Surrogate-model predictions for known or invented materials

compound  space group  case  theory  remark  result
Li8ErV2SbO12  R3m  -  ML-HSE  4f levels left out  predicted electronic band gap 3.12 eV
ML InSe/Ag (111)  -  -  ML-r2SCAN+rVV10  -  work per unit area to rigidly separate the interface 0.59 J m⁻²
Ra2Y2Te3SF2  P-1  -  ML-r2SCAN+rVV10  -  hole effective mass 0.67 mₑ
Pd3BeZn2  Cmmm  -  ML-GGA-PBEsol  -  K0 173 GPa
Hf2Nb  P-3m1  (10-11) surface  ML-r²SCAN  -  surface energy γ 1.87 J m⁻²
K3Li3La2Te3Se3  Pnma  -  ML-HSE06+D3  -  predicted electronic band gap 2.44 eV
Ba3Y2MoO9  C2/c  -  ML-r²SCAN  -  low-frequency dielectric constant 39.3
Mg12Bi7Sb  R-3  neutral missing bismuth atom (V_Bi), Bi-rich  ML-r2SCAN+rVV10  -  formation energy 2.58 eV
LiGeSbTe3  Cm  -  ML-r2SCAN+rVV10  -  shear modulus μ 21.5 GPa
Na2SrNiF6  Fm-3m  -  ML-r2SCAN+U  -  hole effective mass 9.2 mₑ
In (001) contact on PbTe (110)  -  -  ML-r2SCAN+rVV10 with HSE06 band edges  this method failed a lab check  electron Schottky barrier -0.29 eV
LaYMgO4 (2 1 0) surface  P4_122  -  ML-r²SCAN  -  ionization energy 4.78 eV
monolayer GaS on IrTe2  -  -  ML-r2SCAN+rVV10  -  work per unit area to rigidly separate the interface 0.24 J m⁻²
AgC2N3  P3_121  -  ML-r2SCAN+rVV10  -  effective mass of electrons 0.96 mₑ
PbCrO4  I41/a  -  ML-r2SCAN, quasi-harmonic to first order  -  r²SCAN orientation-averaged coefficient of linear thermal expansion at room temperature 13.5 ppm/°C
amorphous Hf59Al26In15 oxide  -  -  ML-r2SCAN+rVV10  a learned potential made the glass  modulus of elasticity in tension 145 GPa